Estimates for ideal, clean interfaces

[ML-estimated r2SCAN+rVV10] Fm-3m Th(110) on P63/mmc Tc(0001): work of separation = 3.7 J/m²
[ML-estimated r2SCAN+rVV10] ruthenium dioxide (110) (P42/mnm) deposited on ruthenium ditelluride (100) (Pa-3) (remark: this method failed a lab check: work of separation): work of separation = 1.5 J/m²
[ML-estimated r2SCAN+rVV10] platinum manganese (001) (P4/mmm) deposited on beryllium oxide (0001)A (P63mc) (remark: this method failed a lab check: work of separation): work of separation = 1.9 J/m²
[ML-estimated r2SCAN+rVV10] Fm-3m LaS(100) on Pm-3m Ca3SnO(100) (remark: this method failed a lab check: work of separation): work of separation = 0.8 J/m²
[ML-estimated r2SCAN+rVV10] CaTi2O4(021) (Cmcm) deposited on dititanium nitride (210) (P42/mnm): work of separation = 3.8 J/m²
[ML-estimated r2SCAN+rVV10] Fm-3m TbTe(100) on F-43m ZnTe(100) (remark: this method failed a lab check: work of separation): work of separation = 0.9 J/m²
[ML-estimated r2SCAN+rVV10] Hf5Si3(0001) (P63/mcm) deposited on chromium germanium telluride (0001) (R-3) (remark: this method failed a lab check: work of separation): work of separation = 1.7 J/m²
[ML-estimated r2SCAN+rVV10] ZrIr3(100) (Pm-3m) deposited on gold(I) bromide (001) (P42/ncm) (remark: this method failed a lab check: work of separation): work of separation = 1.4 J/m²
[ML-estimated r2SCAN+rVV10] hafnium disilicide (010) (Cmcm) deposited on platinum diselenide (0001) (P-3m1): work of separation = 1.7 J/m²
[ML-estimated r2SCAN+rVV10] LaRh2(111) (Fd-3m) deposited on KAs(001) (P212121) (remark: this method failed a lab check: work of separation): work of separation = 1.1 J/m²
[ML-estimated r2SCAN+rVV10] zinc selenide (110) (F-43m) deposited on copper tantalum sulfide (110) (P-43m): work of separation = 0.7 J/m²
[ML-estimated r2SCAN+rVV10] silver(111) (Fm-3m) deposited on CuBSe2(110) (I-42d) (remark: this method failed a lab check: work of separation): work of separation = 0.6 J/m²
[ML-estimated r2SCAN+rVV10] molybdenum dioxide (010) (P21/c) deposited on sodium chloride (100) (Fm-3m) (remark: this method failed a lab check: work of separation): work of separation = 0.3 J/m²
[ML-estimated r2SCAN+rVV10] tantalum nitride (100) (Fm-3m) deposited on InGaAs2(100) (P-4m2) [zincblende (110)] (remark: this method failed a lab check: work of separation): work of separation = 1.3 J/m²
[ML-estimated r2SCAN+rVV10] VIr3(111) (Pm-3m) deposited on NdZn(110) (Pm-3m): work of separation = 3.6 J/m²
[ML-estimated r2SCAN+rVV10] P42/nmc HfO2(101) on P63/mmc LaSeF(0001): work of separation = 1.2 J/m²
[ML-estimated r2SCAN+rVV10] CoAl(110) on Mo-ended MoB2(0001) (rhombohedral MoB2 structure) (remark: this method has passed no lab check, and failed one on pairs that react): work of separation = 4.6 J/m²
[ML-estimated r2SCAN+rVV10] potassium auride oxide (100) (Pm-3m) deposited on GeAsSe(001) (Pnna): work of separation = 0.5 J/m²
[ML-estimated r2SCAN+rVV10] PdCoO2(0001) (R-3m) deposited on Zr5Al3C(0001) (P63/mcm): work of separation = 5.3 J/m²
[ML-estimated r2SCAN+rVV10] zirconium(10-10) (P63/mmc) deposited on molybdenum digermanide (100) (Pnma): work of separation = 3.7 J/m²
[ML-estimated r2SCAN+rVV10] SrPd2(100) (Fd-3m) deposited on zinc indium telluride (100) (I-4) (remark: this method failed a lab check: work of separation): work of separation = 1.9 J/m²
[ML-estimated r2SCAN+rVV10] tungsten(110) (Pm-3n) deposited on arsenic triselenide (010) (P21/c) (remark: this method failed a lab check: work of separation): work of separation = 2.6 J/m²
[ML-estimated r2SCAN+rVV10] thulium(0001) (P63/mmc) deposited on FeAl3Si2(110) (Pbcn): work of separation = 3.1 J/m²
[ML-estimated r2SCAN+rVV10] Pm-3n Cr3Si(111) on Pmc21 AlInN2(010) [wurtzite (10-10)] (remark: this method failed a lab check: work of separation): work of separation = 3.8 J/m²